Please note that all values here are machine-learned estimates of the indicated method's results, not actual calculations or measurements. Some random noise has been added.

For an aluminum interstitial neighboring a bismuth dopant on an oxygen site (Alᵢ–Bi_O) in hafnium orthosilicate (HfSiO₄) (I4₁/amd, no. 141), we find the ML-predicted HSE06 complex binding energy (positive if bound) for neutral pair from neutral constituents to be 3.3 eV.
Going by ML-predicted HSE06, the binding energy of the complex (energy cost of separating the pair) for neutral defects for a pair made of a cadmium atom occupying an indium lattice site and gold at an interstitial site (Cd_In–Au_i) in CuAu-I ordered In0.5Ga0.5As (alloy in an ordered configuration) should be 0.8 eV.
For reference, the ML-predicted HSE06 binding energy of the complex for neutral defects (positive means attraction) for a vacancy of Al next to interstitial Co in rhombohedral LaAlO3 (R-3c) is 8.4 eV.
The ML-predicted HSE06 prediction for the pair binding energy (neutral defects, energy released on pairing) of a defect pair of a Sc-on-Al substitution and an interstitial Ni atom in rhombohedral lanthanum aluminum oxide is about 0.6 eV.
The ML-predicted HSE06 prediction for the binding energy for neutral pair from neutral constituents (energy released on pairing) of a substitutional P impurity at the W site neighboring N at an interstitial site in 2H-WS2 (P63/mmc) is about 0.75 eV.
For C on the Al site complexed with interstitial Hf in theta-aluminium oxide, the binding energy of the complex (> 0 is attractive) for neutral pair from neutral constituents at the ML-predicted HSE06 level of theory is 5.9 eV.
For a system consisting of the defect formed when the Mo vacancy captures an extra Nb atom on the monolayer in ML MoTe2, the ML-predicted HSE06 complex binding energy (sum of the two neutral formation energies minus that of the neutral pair) is 3.9 eV.
For an interstitial palladium atom complexed with a tantalum atom occupying a hafnium lattice site in hafnium(IV) silicate (HfSiO4) (No. 141), we find the ML-predicted HSE06 complex binding energy (neutral defects, energy cost of separating the pair) to be 1.33 eV.
Within the ML-predicted HSE06 approximation, the binding energy of the complex for neutral pair from neutral constituents (energy released on pairing) for Cd on Zn's site next to interstitial H in wurtzite ZnO (P63mc) takes the value 1.0 eV.
For the Sc$_{Sn}$-F$_{O}$ complex in α-tin(II) oxide (No. 129), ML-predicted HSE06 gives the binding energy (positive if they attract) (between neutral defects) as about 0.4 eV.
ML-predicted HSE06 | an interstitial Sc atom paired with a N atom occupying an O lattice site in rock salt magnesium oxide | binding energy Eb for neutral defects (energy cost of separating the pair) | 5.9 eV
Next is the S–H complex (S_O–H_O) in cuprous oxide (#224), where ML-predicted HSE06 puts the pair binding energy for neutral pair from neutral constituents (energy cost of separating the pair) at 0.0 eV.
Estimated binding energy (positive if they attract) (between neutral defects) for a Na–Nb defect pair (Na(i)–Nb(Cd)) in cubic CdTe (ML-predicted HSE06): about 0.4 eV.
Based on ML-predicted HSE06, the binding energy (positive if they attract) (between neutral defects) for the Co-Mn pair (Co_i–Mn_i) in ZnGaInO4 (No. 10, an ordered alloy) is estimated at about 0.89 eV.
What does ML-predicted HSE06 give for the binding energy (positive if they attract) (between neutral defects) of the bismuth-cobalt pair (Bi_O–Coᵢ) in cuprous oxide (Pn-3m)? about 1.7 eV.
System: the V(O)–Mn(Mg) pair in B1 magnesium oxide; functional: ML-predicted HSE06; binding energy (energy released on pairing) for neutral pair from neutral constituents: 1.4 eV.
Applied to interstitial Ta next to interstitial Ta in zinc-blende InP (F-43m), ML-predicted HSE06 gives the binding energy (positive if they attract) (between neutral defects) as 1.6 eV.
